Estimated by a model fitted to DFT

compound & symmetry & case & functional & result \\
\hline
zinc-blende InP & - & Ba on In's site next to C on P's site & estimated HSE06 & complex binding energy for total charge +1 0.87 eV \\
zinc-blende GaP & - & niobium replacing a gallium atom next to interstitial lithium & estimated HSE06 & binding energy associated with Nb_Ga(0) + Li_i(+1) → Nb_Ga–Li_i(+1) 0.24 eV \\
wurtzite GaN & - & 1NN complex of an interstitial N atom with a single Ca atom replacing Ga & estimated HSE06 & binding energy for all-neutral constituents 2.41 eV \\
wurtzite BeO & P63mc & Lu substituting for Be next to a K_i interstitial & estimated HSE06 & energy gain upon Lu_Be(-1) + K_i(+1) → Lu_Be–K_i(0) 2.15 eV \\
zinc-blende GaAs & - & K on Ga's site next to Se on As's site & ML-HSE06 & complex binding energy, K_Ga(-1) + Se_As(+1) → K_Ga–Se_As(0) 0.87 eV \\
h-BN & P63/mmc & complex of germanium on the boron site and tantalum replacing a boron atom & ML-estimated HSE06 & energy released by the reaction Ge_B(+1) + Ta_B(0) → Ge_B–Ta_B(+1) 1.41 eV \\
silicon & - & substitutional tin on the silicon sublattice beside a Br_Si substitution & estimated HSE06 & binding energy (positive if they attract) (Br_Si(+1) + Sn_Si(0) → Br_Si–Sn_Si(+1)) 0.39 eV \\
anatase TiO2 & - & nearest-neighbour pair of the Li interstitial and the Li-on-Ti substitution & ML-predicted HSE06 & binding energy (positive if they attract) (Fermi level at the host's own trapped hole's level) 0.35 eV \\
Hf0.5Zr0.5O2 in hafnia's polar orthorhombic form, with Hf and Zr in alternate (001) planes & - & Lu_Zr-W_Hf complex & ML-HSE06 & binding energy of the complex formed via Lu_Zr(-1) + W_Hf(+2) → Lu_Zr–W_Hf(+1) 0.48 eV \\
HfO2 & Pca21 & interstitial Na atom with an interstitial C atom as its nearest neighbour & ML-estimated HSE06 & fixed-charge binding energy (q = +1) 0.3 eV \\
β-Si3N4 & P63/m & Hf_Si-Li_Si complex & ML-HSE06 & binding energy of the pair in charge state -3 0.45 eV \\
monoclinic ZrO2 & P21/c & K on Zr's site next to Mg on Zr's site & ML-estimated HSE06 & Fermi-level-dependent binding energy at the conduction band's bottom -0.64 eV \\